Properties predicted by machine learning for possibly hypothetical materials (not first-principles results):

When a (111)-oriented RhIr2Co surface (P4/mmm) is calculated with ML-GGA-PBEsol, the work function is 5.39 eV.

We ran ML-r²SCAN on a (111)-oriented Mg3Zn2Ga surface (P4/mmm) and found that its work function is 3.84 eV.

When a (001)-oriented Y5NO4 surface (I4/m) is calculated with ML-r²SCAN, the work function is 2.15 eV.

We ran ML-r²SCAN on a (001)-oriented SrNi2Ge2 surface (P4/nmm) and found that its work function is 1.97 eV.